# ML estimates for materials that may not exist (not calculations)

[ML-r2SCAN] trigonal CaRhTeO6 in P-31c: mean electron effective mass = 10.9 electron masses
[an ML model of a dielectric-dependent hybrid with spin–orbit coupling] LaGa0.75Sc0.25O3–Ba0.5Sr0.5Sn0.75Ge0.25O3 heterointerface, (001) orientation, at the in-plane lattice constant of LaAl0.5Ga0.5O3 (remark: this method failed a lab check): hole barrier from the first layer into the second = 0.51 eV
[ML-r2SCAN+rVV10 with HSE06 band edges] Os(0001)/SnO monolayer junction (remark: this method failed a lab check): electron barrier = 1.72 eV
[ML-r2SCAN] amorphous W73Si13Zr14 (remark: a learned potential made the glass): density = 14.98 g/cm³